# Output of a DFT surrogate for possibly hypothetical materials (not first-principles results)

* Rh5PdV4 (No. 123): ML-r2SCAN meta-GGA predicted bandgap 0.0 eV
* CuPt5Pd4 (No. 123): ML-r2SCAN meta-GGA formation energy per atom 0.0 eV/atom
* CuZn2Hf3Ge3 (No. 99): ML-DFT (PBEsol) resistivity ρ at 300 K 24 μΩ-cm
* Al0.75In0.25N/Ga0.4375Al0.5625N (substrate: In0.1875Ga0.8125N(0001)): ML-HSE06 + SOC (remark: this method failed a lab check) conduction band offset ΔE_c (positive if lower in In0.25Al0.75N) 0.5 eV
* Fm-3m K2S(111) on Pna21 ZnSiN2(100): ML-r2SCAN+rVV10 with HSE06 band edges valence band offset ΔE_v (positive if lower in ZnSiN2) 0.5 eV
* Sb2S3 (No. 12), Er_Sb defect, in the growth regime where the defect forms most readily: ML-r2SCAN+rVV10 with HSE06 band edges (remark: further charges may be stable) formation energy (E_F = E_g/2) 0.3 eV
* cubic silicon(100)/cubic indium oxide (110): ML-r2SCAN+rVV10 (remark: this method failed a lab check) work of separation 2.2 J m⁻²
* Pd2AsSe3 (C2/m): ML-HSE06 hybrid DFT formation energy per atom -0.3 eV/atom
* GePN3 (No. 4), (10-1) face, from the bulk band edges: ML-HSE06 hybrid DFT ionization potential 7.9 eV
* palladium(001)/TiAl-ended Ti3AlN(001): ML-r2SCAN+rVV10 (remark: this method failed a lab check) work of separation 4.9 J m⁻²
* AlN/In0.375Ga0.625N on ZnO(0001): ML-HSE06 + SOC (remark: this method failed a lab check) valence band offset ΔE_v (positive if lower in In0.375Ga0.625N) -0.8 eV
* dirhodium phosphide on a gallium nitride (0001) substrate: ML-r2SCAN with HSE06 band edges (remark: this method failed a lab check) n-type Schottky barrier height 0.9 eV
* Pd3Ge (Pmmn): ML-r2SCAN meta-GGA (remark: without LO-TO splitting) ω_max(Γ) 224 1/cm
* osmium on an InGaAs2(001) substrate: ML-r2SCAN meta-GGA γ_int 1.8 J m⁻²
* amorphous S0.43Se0.36As0.21: ML-r2SCAN with HSE06's shift (remark: a learned potential made the glass; this method failed a lab check) predicted E_g (Tauc) 1.8 eV
* Ru5CuNi6 (No. 65), (132) face: ML-r2SCAN meta-GGA electron work function 5.0 eV
* V2Ti2C3 (No. 12), (201) face: ML-r2SCAN meta-GGA E_surf 2.6 J m⁻²
* WCa3 (No. 139): ML-r2SCAN, quasi-harmonic to first order α_V/3 at 300 K (r2SCAN) 17 10⁻⁶/K
* La2CuS4O12 (No. 14), Cu–La exchange defect, charge: 0: ML-r2SCAN meta-GGA formation energy of a pair of neighbouring anti-site defects 3.1 eV
* Al2AgNaO4 (No. 7): ML-r2SCAN meta-GGA conduction-band effective mass 0.5 m₀
* RuSb12O20 (No. 197): ML-HSE06 hybrid DFT predicted bandgap 2.0 eV
* Zn6ZrIn3 (No. 2): ML-r2SCAN+rVV10 formation energy per atom -0.1 eV/atom
* amorphous Ti0.55Al0.32Ge0.13O1.84: ML-r2SCAN+rVV10 (remark: a learned potential made the glass) E-modulus 125 GPa
* LaPtIn (Pnma), (100) surface: ML-r2SCAN meta-GGA electron work function 2.6 eV